Estimated by a model fitted to DFT

compound	method	remark	work of separation W$_{sep}$ [J/m2]
Bi$_{2}$Ir$_{2}$O$_{7}$ (100) [Fd-3m]/Ca$_{2}$Si (001) [Pnma]	ML-predicted r2SCAN+rVV10	this method failed a lab check: work of separation	2.8
Ir$_{3}$Si (001) [I4/mcm]/Pd$_{3}$B (001) [Pnma]	ML-predicted r2SCAN+rVV10	-	3.9
MoB$_{2}$ (10-14) [R-3m]/InS (100) [Pnnm]	ML-predicted r2SCAN+rVV10	this method failed a lab check: work of separation	1.2
Tm (0001) [P6$_{3}$/mmc]/Ra (100) [Im-3m]	ML-predicted r2SCAN+rVV10	-	1.1
P-3m1 Ag2F(10-10) on I4/mmm TaNi2(110)	ML-predicted r2SCAN+rVV10	-	2.7
MoSi$_{2}$ (001) [I4/mmm]/Sr$_{3}$SnO (100) [Pm-3m]	ML-predicted r2SCAN+rVV10	-	2.1
YNi$_{2}$ (110) [Fd-3m]/ScB$_{12}$ (110) [Fm-3m]	ML-predicted r2SCAN+rVV10	-	4.7
TiAl (101) [P4/mmm]/Nb$_{3}$Si$_{2}$ (111) [P4/mbm]	ML-predicted r2SCAN+rVV10	-	3.6
Co$_{2}$MnGa (110) [Fm-3m]/PbZrO$_{3}$ (001) [Pbam]	ML-predicted r2SCAN+rVV10	this method failed a lab check: work of separation	1.7
KF (100) [Fm-3m]/AlSb (110) [F-43m]	ML-predicted r2SCAN+rVV10	-	0.2
CdSe (110) [F-43m]/BAs (110) [F-43m]	ML-predicted r2SCAN+rVV10	-	0.8
P63/mmc Ru(10-10) on P21212 Pd7Se4(110)	ML-predicted r2SCAN+rVV10	-	3.4
Pm-3m ThTe(110) on I-42d MgGeP2(100)	ML-predicted r2SCAN+rVV10	this method failed a lab check: work of separation	1.8
C2/m TaAs2(20-1) on I4/mcm BaTe2(112)	ML-predicted r2SCAN+rVV10	this method failed a lab check: work of separation	1
V$_{3}$Si (100) [Pm-3n]/Bi (01-12) [R-3m]	ML-predicted r2SCAN+rVV10	-	2.3
La (001) bonded to TaN-terminated tungsten carbide-type TaN (10−11)	ML-predicted r2SCAN+rVV10	this method has passed no lab check, and failed one on pairs that react	3